Estimated by a model fitted to DFT

- P63/mmc Tl(0001) on P6/mmm YCo5(10-10): surrogate r2SCAN+rVV10 work of separation (WoS) 2.37 J/m²
- BaTiF6(11-20) with an AgLaOS(102) overlayer: surrogate r2SCAN+rVV10 work of separation (WoS) 0.66 J/m²
- FeNi(001) with a ZrTe2(0001) overlayer: surrogate r2SCAN+rVV10 work of separation (WoS) 1.08 J/m²
- P63mc ZnO(10-10) on P4/nmm Ba2OTe(001): surrogate r2SCAN+rVV10 work of separation (WoS) 1.15 J/m²
- Y2BiO2(101) with a TiSe2(0001) overlayer: surrogate r2SCAN+rVV10 work of separation (WoS) 1 J/m²
- PbTe(110) with a GeS(001) overlayer: surrogate r2SCAN+rVV10 work of separation (WoS) 0.35 J/m²
- InGaO3(0001) with a Ti(10-10) overlayer: surrogate r2SCAN+rVV10 (remark: this method failed a lab check: work of separation) work of separation (WoS) 5 J/m²
- Zr3AlN(010) with a TiN(100) overlayer: surrogate r2SCAN+rVV10 work of separation (WoS) 2.34 J/m²
- Li3N(11-20) with a V3B4(001) overlayer: surrogate r2SCAN+rVV10 (remark: this method failed a lab check: work of separation) work of separation (WoS) 2.88 J/m²
- Li2Se(111) with a FeNi3(111) overlayer: surrogate r2SCAN+rVV10 (remark: this method failed a lab check: work of separation) work of separation (WoS) 0.76 J/m²
- Fm-3m NiSi2(111) on P63/mmc NbSe2(0001): surrogate r2SCAN+rVV10 work of separation (WoS) 0.79 J/m²
- film of Pb(001) on scheelite-type PbWO4(101): surrogate r2SCAN+rVV10 (remark: this method failed a lab check: a work of adhesion's change between two substrates) interfacial cleavage energy 0.4 J/m²